Formula & Symmetry & Theory & Basal-plane hole effective mass [m0] \\
\hline
magnesium plutonium rhenium nitride (Mg3PuRe2N8) & P-3m1 & ML-DFT-r2SCAN & 2.46 \\
cesium hexafluoroniobate & I4122 & ML-DFT-r2SCAN & 21.1 \\
barium silver niobium oxide (BaAg2Nb2O7) & I4/mmm & ML-DFT-r2SCAN & 1.61 \\
C6H14Cl6N2Te & R-3m & ML-r²SCAN+rVV10 & 7.1 \\
AgGaSiSe4 & I-4 & ML-r²SCAN+rVV10 & 1.30 \\
rubidium indium iodide (RbInI4) & R3c & ML-r²SCAN+rVV10 & 2.94 \\
TiP2O6I2 & P-3 & ML-r²SCAN+rVV10 & 1.61 \\
TcIr2O6 & R3 & ML-r²SCAN+U+rVV10 & 2.96 \\
Sn4GeTe4S & R3m & ML-r²SCAN+rVV10 & 0.134 \\
beryllium chloride & P-4m2 & ML-r²SCAN+rVV10 & 2.55 \\
thorium nitride fluoride & R-3m & ML-DFT-r2SCAN & 1.29 \\
TlSr2O3Br & P4/nmm & ML-DFT-r2SCAN & 0.57 \\
CdGa2SnAs4 & I-4 & ML-r²SCAN+rVV10 & 0.36 \\
ruthenium rhodium bromide (Ru7RhBr12) & R-3 & ML-r²SCAN+rVV10 & 6.6 \\
ordered InTe0.5S0.5 & P-6m2 & ML-r²SCAN+rVV10 & 0.87 \\
RbFeSbF6 & P3 & ML-DFT-r2SCAN & 43 \\
CdCo2HgI2O12 & R-3m & ML-DFT-r2SCAN & 6.6 \\
Ra6La4Mo2SeO20 & P-3m1 & ML-DFT-r2SCAN & 2.18 \\
Na2NbBr2Cl4 & I4/mmm & ML-r²SCAN+rVV10 & 5.9 \\
Ba3DyRhO6 & R-3c & ML-DFT-r2SCAN & 7.8 \\
rubidium tantalum vanadium oxide (RbTaV2O8) & P-3m1 & ML-DFT-r2SCAN & 2.49 \\
aluminum plutonium iron oxide (AlPuFe2O8) & I-4 & ML-DFT-r2SCAN & 4.4 \\
Si16H12I2 & R-3m & ML-r²SCAN+rVV10 & 0.82 \\
SrCa4(AsO4)3F & P63 & ML-DFT-r2SCAN & 20.9 \\
barium erbium zinc oxide (Ba5Er8Zn4O21) & I4/m & ML-DFT-r2SCAN & 3.5 \\
RaY2MnS5 & I4/mcm & ML-r²SCAN+rVV10 & 3.13 \\
Cs2Li2TeSe & P4mm & ML-r²SCAN+rVV10 & 0.70 \\
tantalum platinum germanide (Ta2Pt3Ge2) & R3m & ML-DFT-r2SCAN & 1.05 \\
HgGa2Te4 & I-4 & ML-r²SCAN+rVV10 & 0.47 \\
CaSi2N2 & P-3m1 & ML-DFT-r2SCAN & 0.76 \\
ScTiAsO6 & P-31c & ML-DFT-r2SCAN & 7.1 \\
ordered SrSe0.5S0.5 & R3m & ML-r²SCAN+rVV10 & 1.11 \\